Estimates, from a fitted model

For each compound: ML-estimated band gap [eV]; ML-estimated linear coefficient of thermal expansion [10⁻⁶/K]; ML-estimated volume per atom [Å³]; ML-estimated maximum zone-centre phonon frequency [cm⁻¹]; ML-estimated Debye temperature Θ_D [K]
K₃TmV₀.₄₈P₁.₅₂O₈: 3.7 16.4 15.13 1200 380
Rb2BaPr2Sn2S9: 2.5 16.2 28.1 370 213
CuSbPbSe₂.₃₇S₀.₆₃: 0.9 13.7 24.9 290 180
Cd₄Ge₀.₆Si₀.₄S₆Co₀.₀₀₅: 2.6 8.2 23.3 470 232
Na3K6Y3AgI19: 3.3 33.2 41.1 190 123
Ba₀.₉₉₉Gd₀.₀₀₁MgSi₂O₆: 6.9 10.8 13.11 1100 479
LiErTe2: 1.9 18.8 28.3 210 200
Al2SeO2: 3.9 7.5 14.71 740 507
BaKLaS₃: 3.6 15.5 30.0 260 239
SrPH₂BrO₄: 6.6 20.8 13.49 2600 332
Sn₂SbS₁.₉Se₀.₁I₃: 1.6 22.3 32.9 280 146
HgCl₀.₈Br₀.₂: 3.1 60.9 27.8 280 114
BaGa2Te4: 1.4 16.8 34.6 230 167
ErCu₃Se₃: 0.9 13.6 19.55 220 238
Rb₂SeI₆: 1.3 43.2 41.1 190 109
Cl₆Cs₂S (Fm3̄m): 2.7 42.0 29.6 380 150
Pr₂.₈₅Yb₀.₁₅WO₆Cl₃: 3.5 12.2 15.59 790 330
VH₆NO₄: 3.7 22.3 8.95 3100 379
Cd₀.₉₈Zn₀.₀₂S (P6₃mc): 2.5 3.6 25.0 300 217
Ga₀.₁₉In₀.₈₁As₀.₇₆Sb₀.₂₄: 0.35 5.6 28.3 240 243
NOSc₃Se₂: 1.9 9.3 17.33 620 373
S0.5Ir0.5 (P3121): 0.72 6.4 15.53 410 275
MoSe₀.₁₆S₁.₈₄: 1.8 8.3 17.86 470 317
HgBe4Te5: 2.0 7.8 24.2 510 249
CdTiN₂: 1.9 7.5 12.71 750 415
Ge₀.₄₈Sn₀.₅₂Sb₂S₄ (R3̄m): 1.3 16.2 24.0 330 233
LaGaTe₀.₉C₀.₁O₆: 4.5 6.6 13.17 810 423
Nb₃N₅ (Cmcm): 1.4 7.0 11.39 830 586
Gd2SiSO4: 4.0 9.0 14.26 920 384
ZrTe2Hg3Br6: 2.3 27.9 32.1 250 120
TbP₅ (terbium pentaphosphide): 0.68 9.0 20.2 490 367
K₀.₀₂OTl₁.₉₈: 1.2 20.7 22.7 330 123